Estimates for ideal, clean interfaces

HfSi$_2$(001) on CaCN$_2$(01$\bar{1}$2) by surrogate r2SCAN+rVV10 (remark: this method failed a lab check: work of separation) -> work of separation 0.9 J/m²
Fddd TiSi2(010) on I4/mcm Ni2B(211) by surrogate r2SCAN+rVV10 -> work of separation 3.6 J/m²
Pm-3m BaNbO3(111) on Fm-3m Al(110) by surrogate r2SCAN+rVV10 -> work of separation 2.46 J/m²
TbMg(111) on MoSi$_2$(001) by surrogate r2SCAN+rVV10 -> work of separation 2.95 J/m²
Fe(110) on NiSi(111) (MnP structure) by surrogate r2SCAN+rVV10 (remark: this method has passed no lab check, and failed one on pairs that react) -> work of separation 4.07 J/m²
Nb$_3$Pt(111) on FePt(101) by surrogate r2SCAN+rVV10 -> work of separation 3.9 J/m²
TmIn$_3$(100) on Y$_2$C(0001) by surrogate r2SCAN+rVV10 -> work of separation 2.46 J/m²
P4/mbm Nb3Si2(100) on Fm-3m Tl2PtCl6(100) by surrogate r2SCAN+rVV10 (remark: this method failed a lab check: work of separation) -> work of separation 2.27 J/m²